Task: estimate the ML-r²SCAN result for AlIr₇ (space group Fm3̄m).
Answer: λ × ρ0 6.4 ×10⁻¹⁶ Ω m²

Q: What does ML-r²SCAN+rVV10 give for SrGe₂As₂ (space group P4₂mc) (calculated at 300 K)?
A: The anharmonic linewidth/frequency (heat-capacity-weighted, %) is 2.9.

Task: estimate the ML-r²SCAN+rVV10 result for RbP₄O₆Br (space group P6/mmm).
Answer: transverse sound velocity 2.8 km s⁻¹

Task: estimate the ML-r²SCAN result for AgSn₄(VO₄)₆ (space group P1̄).
Answer: ΔE to next CB (same spin) 2.3 eV

Q: What does ML-r²SCAN+rVV10 shifted to the HSE06 gap give for RaBa₃Te₄ (space group Cmmm)?
A: The refractive index n (λ = 589 nm) is 2.5.

Task: estimate the ML-r²SCAN result for Ac₂PtO₄ (space group Cmce).
Answer: energy offset between the first and second valence bands 0.02 eV

Task: estimate the ML-r²SCAN+U result for Ba4Ca3V4Pb2O19 (space group P21).
Answer: AU 0.25

Q: What does ML-r²SCAN give for Ti5Ir4Cu (space group P4/mmm)?
A: The ε″ (interband, 2 eV) is 19.